Rough figures, taken from calculations and perturbed at random.

The approximate r²SCAN number for the partitioning energy (bulk Ge minus bulk Si) of substitutional Al on Ge or Si sites at the Ge/Si(111) interface (impurity sheet density 1.95×10¹⁴ cm⁻²) is about -0.67 eV.
Next is substitutional As on the N site at the In0.25Ga0.75N/GaN(0001) interface (impurity sheet density 2.85×10¹⁴ cm⁻²), where approximate HSE puts the partitioning energy (bulk In0.25Ga0.75N minus bulk GaN) at -0.38 eV.
Going by approximate HSE, the partitioning energy (bulk Si0.5Ge0.5 minus bulk Si) for Cu_i at the Si0.5Ge0.5/Si(110) heterointerface (impurity sheet density 1.19×10¹⁴ cm⁻²) (remark: the alloy is an ordered stand-in) should be 0.2 eV.
The short answer is that the approximate HSE partitioning energy (bulk Si0.5Ge0.5 minus bulk Si) for Te in place of Ge or Si at the interface of Si0.5Ge0.5 on Si(110) (1.19×10¹⁴ per cm²) (remark: the alloy is an ordered stand-in) is 0.1 eV.
For the partitioning energy (bulk Si0.75Ge0.25 minus bulk Si) for substitutional Sb on Ge or Si sites at the Si0.75Ge0.25/Si(110) interface (impurity sheet density 1.19×10¹⁴ cm⁻²) (remark: the alloy is an ordered stand-in), the approximate r²SCAN value is 0.1 eV.
Result for interstitial H at the AlAs/GaAs(001) interface (impurity sheet density 1.56×10¹⁴ cm⁻²) (remark: a nearly equal site gives another shift), approximate r²SCAN level, partitioning energy (bulk AlAs minus bulk GaAs): -0.15 eV.
Here the partitioning energy (bulk Al0.5Ga0.5As minus bulk GaAs) for substitutional C on the As site at the Al0.5Ga0.5As/GaAs(001) interface (impurity sheet density 1.56×10¹⁴ cm⁻²) is given by approximate HSE as -0.09 eV.
[approximate HSE] The partition energy ΔE (in Si − in Si0.75Ge0.25) for In in place of Ge or Si at the interface of Si on Si0.75Ge0.25(001) (1.66×10¹⁴ per cm²) (remark: the alloy is an ordered stand-in) is about 0.3 eV.
Based on approximate r²SCAN, the partitioning energy (bulk Al0.5Ga0.5As minus bulk GaAs) for substitutional O on the As site at the Al0.5Ga0.5As/GaAs(001) interface (impurity sheet density 1.56×10¹⁴ cm⁻²) is estimated at about -1.2 eV.
With approximate HSE, the partitioning energy (bulk Ge minus bulk Si) for Na as an interstitial at the interface of Ge on Si(111) (1.95×10¹⁴ per cm²) is about -0.07 eV.
For Te in place of As or P at the interface of In0.5Al0.5As on InP(001) (1.43×10¹⁴ per cm²), the approximate r²SCAN partitioning energy (bulk In0.5Al0.5As minus bulk InP) is 0.06 eV.
Q: What is the approximate r²SCAN partitioning energy (bulk Ge minus bulk Si) for substitutional Te on Ge or Si sites at the Ge/Si(001) interface (impurity sheet density 1.69×10¹⁴ cm⁻²)? A: about 0.13 eV.
The entry for tin substituted for gallium or indium at the interface between In0.5Ga0.5As and the InP(001) substrate (impurity sheet density 1.43×10¹⁴ cm⁻²) records the approximate HSE partitioning energy (bulk In0.5Ga0.5As minus bulk InP) as -0.3 eV.
